These calculated values have been blurred a little, so none is exact

Q: What does approximate r2SCAN give for vacancy-assisted Sn on Si sites (with V_Si) carrying total charge 0 in SiC (P63mc) (4H, unpaired electrons: 2)?
A: The energy barrier for diffusion (excluding formation) (within the (0 0 1) plane) is 5.72 eV.

Q: What does approximate HSE06 give for Zn in place of one Ga atom in wurtzite GaN (P63mc)?
A: The 0/-1 level relative to the VBM is 0.69 eV.

Q: What does approximate HSE06 give for Mg occupying one Zr site paired with N occupying one O site at nearest-neighbour distance in monoclinic ZrO2?
A: The ε(+2/+1) referenced to the valence band edge is 2.52 eV.

Q: What does approximate HSE06 give for Zn on the Cu site beside Mg on the Cu site in cuprite Cu2O (remark: the host may rearrange around Mg_Cu–Zn_Cu(+1))?
A: The binding energy (positive if they attract) (Mg_Cu(+1) + Zn_Cu(0) → Mg_Cu–Zn_Cu(+1)) is 0.82 eV.

Q: What does approximate HSE06 give for S on the N sublattice paired with Ti on the Al sublattice at nearest-neighbour distance in wurtzite AlN?
A: The location of ε(+1/0) above the valence band edge is 4.34 eV.

Q: What does approximate HSE06 give for the C_Al-V_Al pair in α-Al2O3 (remark: C_Al–v_Al(-3) may not be converged)?
A: The ε(-2/-3) referenced to the valence band edge is 6.09 eV.

Q: What does approximate HSE06 give for substitutional As on the Si sublattice paired with substitutional Sb on the Si sublattice in diamond cubic Si?
A: The complex binding energy with E_F at the valence band's top is -0.57 eV.

Q: What does approximate HSE06 give for the Be_C-V_C pair in diamond (remark: Be_C–v_C(-3) may not be converged)?
A: The pair binding energy at total charge -3 is 1.59 eV.

Q: What does approximate HSE06 give for an interstitial H atom with the H interstitial as its nearest neighbour in α-quartz SiO2 (P3221) (remark: H_i–H_i(+2) is lower with its parts further apart)?
A: The transition level above valence band (+2/0) is 2.37 eV.

Task: estimate the approximate HSE06 result for the F_O-V_O pair in orthorhombic Si2N2O.
Answer: binding energy (positive if they attract) (F_O(-1) + v_O(-1) → F_O–v_O(-2)) 0.11 eV

Q: What does approximate HSE06 give for C substituting for O as a nearest neighbour of C substituting for O in HfO2 (Pca21) (remark: a level of C_O–C_O may be missing)?
A: The -2/-4 level, VBM-referenced is 5.23 eV.

Task: estimate the approximate r2SCAN result for the +1 state of interstitial Sb atoms in Ge (Fd-3m) (diamond-cubic).
Answer: long-range migration barrier (in all three dimensions) 0.91 eV

Q: What does approximate HSE06 give for the nearest-neighbour configuration of Ta on the W sublattice and Cl at a site normally held by Se in 2H-WSe2?
A: The binding energy (positive if they attract) (between neutral defects) is 2.27 eV.

Q: What does approximate HSE06 give for the Sc_Hf-Si_Hf pair in Hf0.5Zr0.5O2 in hafnia's polar orthorhombic form, with Hf and Zr in alternate (001) planes?
A: The thermodynamic 0/-1 level above the valence band is 1.37 eV.

Q: What does approximate HSE06 give for the nearest-neighbour pair of substitutional Al on the La site and one H atom in an interstitial position in hexagonal La2O3 (P-3m1)?
A: The location of ε(+1/-1) above the valence band edge is 3.31 eV.

Task: estimate the approximate HSE06 result for a nearest-neighbor pair of Zn replacing a Sn atom and substitutional Ta on the Sn sublattice in rutile SnO2.
Answer: energy released by the reaction Ta_Sn(+1) + Zn_Sn(-1) → Ta_Sn–Zn_Sn(0) 1.47 eV

Task: estimate the approximate HSE06 result for the Be_In-P_In pair in ZB InP.
Answer: fixed-charge binding energy for Be_In(-1) + P_In(+1) → Be_In–P_In(0) 0.12 eV

Q: What does approximate HSE06 give for migration of interstitial He in WS2 (P63/mmc) (bulk 2H, charge 0)?
A: The energy barrier for diffusion (excluding formation) (within the (0 0 1) plane) is 0.38 eV.

Task: estimate the approximate r2SCAN result for interstitial Co in charge state +1 in LaAlO3 (R-3c) (rhombohedral) (remark: At the highest saddle the closed shell isn't the lowest electronic state; If the spin changes on the way, to 2 unpaired electrons, the barrier in r2SCAN could be as low as 1.99 eV; If the spin changes on the way, to 2 unpaired electrons, the barrier in HSE06 could be as low as 1.74 eV).
Answer: energy barrier for diffusion (excluding formation) (along [1 2 -1]) 2.95 eV

Task: estimate the approximate HSE06 result for Cl substituting for Te next to P replacing a Te atom in zinc-blende CdTe (remark: the host may rearrange around Cl_Te–P_Te(+2); the host may rearrange around P_Te(+1)).
Answer: binding energy (positive if they attract) (Cl_Te(+1) + P_Te(+1) → Cl_Te–P_Te(+2)) -0.03 eV

Task: estimate the approximate HSE06 result for the nearest-neighbour pair of a single Sn atom replacing Ga and the V_O defect in β-Ga2O3 (remark: Sn_Ga–v_O(+3) has rearranged away from the named sites).
Answer: energy released by the reaction Sn_Ga(+1) + v_O(+2) → Sn_Ga–v_O(+3) -1.21 eV

Task: estimate the approximate HSE06 result for Al_B with a neighbouring V_B carrying total charge -3 in BN (F-43m) (zinc-blende).
Answer: migration barrier (in all three dimensions) 2.74 eV

Q: What does approximate r2SCAN give for substitutional Ta on the Rh sublattice diffusing with a Rh vacancy in Rh (Fm-3m) (fcc)?
A: The hopping barrier for long-range diffusion (in all three dimensions) is 2.03 eV.

Task: estimate the approximate r2SCAN result for Al_W bound to a nearest-neighbour W vacancy in W (bcc).
Answer: diffusion barrier (in all three dimensions) 2.21 eV